A fitted model's guesses for known or invented materials (not calculations):

Compound	Functional	Remark	Interface separation energy [J/m^2]
Os(0001) on an AlF3(11−20) substrate	ML-r²SCAN+rVV10	this method failed a lab check	0.3
NiAl(110) on a MgWO4(010) substrate	ML-r²SCAN+rVV10	this method failed a lab check	0.6
Pb(001) on a Ti-terminated Ti5Si3(10−11) substrate	ML-r²SCAN+rVV10	this method failed a lab check	1.9
Cd(0001) on a MgAl2O4(001) substrate	ML-r²SCAN+rVV10	this method failed a lab check	0.5
Re(0001) on a WSi2(110) substrate	ML-r²SCAN+rVV10	this method failed a lab check	5.1
Cu(111) on a TaC(001) substrate	ML-r²SCAN+rVV10	this method failed a lab check	2.5
Ta(110) on a BaSO4(001) substrate	ML-r²SCAN+rVV10	this method failed a lab check	0.7
CuZn(110) on an YF3(010) substrate	ML-r²SCAN+rVV10	this method failed a lab check	0.3
Ag(001) on LaPO4(010) (monazite structure)	ML-r²SCAN+rVV10	this method failed a lab check	0.5
Sn(100) on a ZrC(110) substrate	ML-r²SCAN+rVV10	this method failed a lab check	2.7
Os(0001) on LiTaO3(10−10) (lithium niobate structure)	ML-r²SCAN+rVV10	this method failed a lab check	1.4
Au(111) on a MoN(10−10) substrate	ML-r²SCAN+rVV10	this method failed a lab check	1.7
Pt(001) on a B-terminated ScB2(0001) substrate	ML-r²SCAN+rVV10	this method failed a lab check	5.2
Co(0001) on a LaGaO3(120) substrate	ML-r²SCAN+rVV10	this method failed a lab check	1.5
Mg(0001) on a ScB2(10−11) substrate	ML-r²SCAN+rVV10	this method failed a lab check	1.8
Tl(0001) on a LaOCl(001) substrate	ML-r²SCAN+rVV10	this method failed a lab check	0.3